Note: every value here is a machine-learned estimate of the named method's result; none was calculated or measured. Some random noise has been added.

Modelling the GePV complex in Si (Fd-3m) with ML-predicted HSE06, one finds that the total neutral-cluster binding energy is 2.0 eV.
Q: What is the ML-predicted HSE06 neutral complex binding energy for the Ni_Si substitutional defect with substitutional Y as its nearest neighbour in silicon? A: 2.07 eV.
Going by ML-predicted HSE06, the binding energy (neutral pair relative to its separate neutral parts, positive if bound) for the nearest-neighbour configuration of a single S interstitial and substitutional Ca on the Si site in silicon should be about 2.4 eV.
The ML-predicted HSE06 functional places the binding energy (cost of moving the two defects far apart, all species neutral) for Ta at a site normally held by Ge next to Bi at a site normally held by Ge in SiGe at 0.5 eV.
ML-predicted HSE06 | a pair of adjacent defects in germanium comprising P on a host lattice site and an extra Fe atom between lattice sites | pair binding energy (energy of the isolated neutral defects minus that of the neutral pair) | 1.1 eV
[ML-predicted HSE06] The pair binding energy for an interstitial Ru atom immediately neighbouring F on the Si sublattice in Si (remark: all defects neutral) is 3.0 eV.
